{"compound": "tetragonal HgKCsO₂", "space_group": "No. 107", "method": "ML-r2SCAN shifted to the HSE06 gap", "Abbe number": 21.8}
{"compound": "orthorhombic HScTe₂O₈", "space_group": "No. 65", "method": "ML-r²SCAN", "hydrostatic bulk modulus [GPa]": 154}
{"compound": "rhombohedral ZnPbSe₂O₆", "space_group": "No. 148", "method": "ML-r2SCAN shifted to the HSE06 gap", "birefringence at long wavelengths": 0.109}
{"compound": "tetragonal PdIr₄Y₃Ba₁₆", "space_group": "No. 111", "method": "ML-r²SCAN", "elastic constant (C13) [GPa]": 8}
{"compound": "trigonal In₂Co₃IrCa₂", "space_group": "No. 156", "method": "ML-r²SCAN", "longitudinal sound speed [km/s]": 3.95}
{"compound": "triclinic CdV₂MgBr₂O₆", "space_group": "No. 1", "method": "ML-r2SCAN shifted to the HSE06 gap", "birefringence at 589 nm": 0.199}
{"compound": "monoclinic BiRb₂AsTe₄", "space_group": "No. 10", "method": "ML-r2SCAN+rVV10", "distance to the next conduction band [eV]": 0.61}
{"compound": "hexagonal Co₃TiB₂", "space_group": "No. 191", "method": "ML-r²SCAN", "reflectance (650 nm) [%]": 60.1}
{"compound": "tetragonal GaAl₂SrP", "space_group": "No. 129", "method": "ML-HSE", "predicted band gap with spin-orbit coupling [eV]": 0.00}
{"compound": "monoclinic Ta₄Lu₃YO₁₆", "space_group": "No. 14", "method": "ML-r2SCAN and HSE06", "refractive index": 2.05}
{"compound": "NiIrIn2O6", "space_group": "P21/c", "system": "(111) surface", "method": "ML-r2SCAN+U", "predicted gap at face [eV]": 0.18}
{"compound": "tetragonal Cu₁₀P₄Pt₃Au", "space_group": "No. 123", "method": "ML-r²SCAN", "permittivity at 633 nm (ε2)": 16.2}